- PbZrO3/NaSbO3 on GdScO3(001): an ML model of a dielectric-dependent hybrid+SOC (remark: this method failed a lab check) electron barrier from PbZrO₃ into NaSbO₃ -1.85 eV
- BiScO₃/PbTiO₃ heterojunction, (001) orientation, at the in-plane lattice constant of LaScO₃: an ML model of a dielectric-dependent hybrid+SOC (remark: this method failed a lab check) electron barrier from BiScO₃ into PbTiO₃ -0.81 eV
- PbHf₀.₂₅Sn₀.₇₅O₃/Ba₀.₅Ca₀.₅TiO₃ heterojunction, (001) orientation, at the in-plane lattice constant of SrTiO₃: an ML model of a dielectric-dependent hybrid+SOC (remark: this method failed a lab check) electron barrier from PbHf₀.₂₅Sn₀.₇₅O₃ into Ba₀.₅Ca₀.₅TiO₃ -0.39 eV
- La₀.₅Y₀.₅Ga₀.₂₅Sc₀.₇₅O₃/NaSbO₃ heterojunction, (001) orientation, at the in-plane lattice constant of SrHf₀.₂₅Ti₀.₇₅O₃: an ML model of a dielectric-dependent hybrid+SOC (remark: this method failed a lab check) electron barrier from La₀.₅Y₀.₅Ga₀.₂₅Sc₀.₇₅O₃ into NaSbO₃ -4.04 eV
- β-Al₀.₂₅In₀.₅Ga₁.₂₅O₃/β-Al₁.₅In₀.₂₅Ga₀.₂₅O₃ heterojunction, (001) orientation, at the in-plane lattice constant of β-Ga₂O₃: an ML model of a dielectric-dependent hybrid+SOC (remark: this method failed a lab check) electron barrier from β-Al₀.₂₅In₀.₅Ga₁.₂₅O₃ into β-Al₁.₅In₀.₂₅Ga₀.₂₅O₃ 1.06 eV
- BaTiO₃/Ba₀.₅Pb₀.₅HfO₃ heterojunction, (001) orientation, at the in-plane lattice constant of LaAl₀.₂₅Sc₀.₇₅O₃: an ML model of a dielectric-dependent hybrid+SOC (remark: this method failed a lab check) electron barrier from BaTiO₃ into Ba₀.₅Pb₀.₅HfO₃ 1.00 eV
- β-Al₀.₇₅In₀.₂₅GaO₃/β-Al₀.₅In₀.₂₅Ga₁.₂₅O₃ heterojunction, (2̄01) orientation, at the in-plane lattice constant of β-Al₁.₅Ga₀.₅O₃: an ML model of a dielectric-dependent hybrid+SOC (remark: this method failed a lab check) electron barrier from β-Al₀.₇₅In₀.₂₅GaO₃ into β-Al₀.₅In₀.₂₅Ga₁.₂₅O₃ -0.25 eV
- La₀.₅Bi₀.₅Al₀.₅Sc₀.₅O₃/LaGaO₃ heterojunction, (001) orientation, at the in-plane lattice constant of SrTiO₃: an ML model of a dielectric-dependent hybrid+SOC (remark: this method failed a lab check) electron barrier from La₀.₅Bi₀.₅Al₀.₅Sc₀.₅O₃ into LaGaO₃ 1.13 eV